Calculated results with some random noise added

polar orthorhombic HfO2, La_Hf-Mg_Hf complex
functional: approximate HSE06
0/-1 ionization level above the VBM: 1.43 eV

corundum (Al2O3), gallium substituting for aluminum next to germanium replacing an aluminum atom
functional: approximate HSE06
energy of the +1/-1 transition above the valence band top: 5.75 eV

hexagonal GaN, C on N's site next to P on N's site
functional: approximate HSE06
thermodynamic +1/0 level above the valence band: 0.79 eV

silicon, nearest-neighbour configuration of one Al atom in place of a host Si atom and one Zn atom in place of a host Si atom
functional: approximate HSE06
transition level for 0/-1 relative to the VBM: 0.71 eV

4H-SiC, Ge_Si-C_i pair
functional: approximate HSE06
transition level above valence band (0/-1): 1.78 eV

β-Ga2O3, Be_Ga-S_O pair
functional: approximate HSE06
transition level above valence band (+3/+1): 1.61 eV

germanium, N on Ge's site next to interstitial O
functional: approximate HSE06
0/-1 thermodynamic level (from VBM): -0.49 eV

α-quartz SiO2, S at a site normally held by O and the C_Si substitutional defect side by side
functional: approximate HSE06
remark: C_Si–S_O can rearrange into a lower defect
+1/0 level relative to the VBM: 2.03 eV